# Learned estimates of DFT results for real and hypothetical materials (not calculations)

Calculations on Nd3Sc3AlFe4Ni12 (space group Pmmm) with ML-r2SCAN yield an imaginary part of the interband dielectric function at 1.25 eV of 35.6.
With ML-r2SCAN, we obtain for Rh<sub>5</sub>PdZn<sub>6</sub> (space group Fm-3m, No. 225) an imaginary part of the interband dielectric function at 1.25 eV of 12.3.
With ML-r2SCAN, we obtain for MgTiAl<sub>7</sub>Cu<sub>2</sub> (space group I4/m, No. 87) an imaginary part of the interband dielectric function at 1.25 eV of 48.4.
With ML-r2SCAN, we obtain for Cu<sub>2</sub>TiTe<sub>4</sub> (space group P-3m1, No. 164) an imaginary part of the interband dielectric function at 1.25 eV of 15.6.